A fitted model's guesses

Compound & Space group & Functional & Hole mass [m0] \\
\hline
TbSc(AsO4)2 & I-4m2 & ML-DFT-r2SCAN & 3.13 \\
Li11FeW7O28 & Cm & ML-r2SCAN+U & 14.0 \\
CsMnPtBr$_{6}$ & C2, no. 5 & ML-r2SCAN+U+rVV10 & 10.6 \\
Cs$_{2}$AuBr$_{7}$ & I4/mmm, no. 139 & ML-r2SCAN+rVV10 & 1.06 \\
Co$_{2}$FeSbO$_{6}$ & R3, no. 146 & ML-r2SCAN+U & 5.2 \\
orthorhombic barium metaniobate & C222$_{1}$, no. 20 & ML-DFT-r2SCAN & 4.3 \\
Tl$_{2}$Zr(AsO$_{4}$)$_{2}$ & P$\bar{3}$, no. 147 & ML-DFT-r2SCAN & 3.8 \\
K$_{2}$SnAs$_{2}$ & Ibam, no. 72 & ML-r2SCAN+rVV10 & 1.34 \\
Li$_{2}$SiTeO$_{6}$ & R3, no. 146 & ML-DFT-r2SCAN & 6.7 \\
Ba3RaCd2Mo2O12 & C2/m & ML-DFT-r2SCAN & 2.09 \\
AlNO4 & P2/c & ML-DFT-r2SCAN & 4.8 \\
SrBiGaTiO6 & Pm & ML-DFT-r2SCAN & 2.28 \\